Surrogate-model predictions

crystal  functional  remark  work of separation [J/m²]
InN(0001)B/ZnV2O6(10-1) interface  estimated r²SCAN+rVV10  -  0.9
Ni2Si(001)/ScAl3(110) interface  estimated r²SCAN+rVV10  -  3.54
Ag2F(10-10)/AgAlS2(101) interface  estimated r²SCAN+rVV10  this method failed a lab check: work of separation  1.26
Sc2C(01-11)/Ar(100) interface  estimated r²SCAN+rVV10  this method failed a lab check: work of separation  0.15
P4/nmm PaAs2(001) on R-3m PdCoO2(01-15)  estimated r²SCAN+rVV10  -  2.69
Ti2GaN(0001)/GdSb(100) interface  estimated r²SCAN+rVV10  -  2.81
ScNiBi(100)/As2Se3(010) interface  estimated r²SCAN+rVV10  -  1.04
Pmn21 Cu3AsS4(010) on R-3m CuRhO2(01-12)  estimated r²SCAN+rVV10  -  1.46
Fdd2 Y3Ge5(010) on P4/mbm Nb3B2(111)  estimated r²SCAN+rVV10  -  3.06
Ru(0001)/SiS2(100) interface  estimated r²SCAN+rVV10  this method failed a lab check: work of separation  2.07
Pm-3m NiAl(110) on Immm Nb3B4(001)  estimated r²SCAN+rVV10  -  3.78
Li2O(111) (antifluorite structure)/Na(110) interface  estimated r²SCAN+rVV10  this method failed a lab check: a work of adhesion's change between two substrates  0.24
LaZn(111)/OsAl2(110) interface  estimated r²SCAN+rVV10  this method failed a lab check: work of separation  2.72
AgBr(110)/Cu2S(101) interface  estimated r²SCAN+rVV10  -  0.58
MoB(112) (α-MoB structure)/Li(110) interface  estimated r²SCAN+rVV10  this method has passed no lab check, and failed one on pairs that react  2.39
TlF(100)/HfO2(010) (Pbca) interface  estimated r²SCAN+rVV10  -  0.56
VSi2(0001) (C40 structure)/Rh(001) interface  estimated r²SCAN+rVV10  this method has passed no lab check, and failed one on pairs that react  5.46
Pm-3n Nb3Sn(100) on Fm-3m Ag(100)  estimated r²SCAN+rVV10  -  2.59
TaNi3(100)/1T'-MoTe2(001) interface  estimated r²SCAN+rVV10  -  1.63
Mo3Ga(100)/LaPb3(100) interface  estimated r²SCAN+rVV10  -  2.78
GeSe(100)/Sb2S3(100) interface  estimated r²SCAN+rVV10  -  0.27
P-6m2 ZrTe(11-20) on Fm-3m Al(110)  estimated r²SCAN+rVV10  -  1.32
N-terminated Ti3AlN(111) (antiperovskite structure)/Nb(110) interface  estimated r²SCAN+rVV10  this method has passed no lab check, and failed one on pairs that react  4.44
Pm-3m YbIn(110) on Pnnm PtGe2(101)  estimated r²SCAN+rVV10  -  2.19
Pt(100)/CrO2(100) interface  estimated r²SCAN+rVV10  -  1.73
R-3m Bi(0001) on Pm-3m CoGa(110)  estimated r²SCAN+rVV10  -  1.17
Mo(110)/SnS2(0001) interface  estimated r²SCAN+rVV10  this method failed a lab check: work of separation  3
Hf3Ge2(110)/hexagonal La(0001) interface  estimated r²SCAN+rVV10  -  3.07
V3B4(112)/Cu3Al(001) interface  estimated r²SCAN+rVV10  -  3.16
NiGe(001)/MgB4(001) interface  estimated r²SCAN+rVV10  this method failed a lab check: work of separation  2.59
TiSi2(111) (Fddd)/Y3Ge4(001) interface  estimated r²SCAN+rVV10  -  2.02
Fe(100)/Te2SO7(010) interface  estimated r²SCAN+rVV10  this method failed a lab check: work of separation  0.46